Estimated by a model fitted to DFT

Calculations on the Zn-Ge pair (Zn_{Si}–Ge_{Si}) in alpha-quartz SiO₂ in P3₂21 with estimated hybrid DFT (HSE06) (remark: shallow levels aren't counted) yield an acceptor level (0/-1) above Ev of 1.86 eV.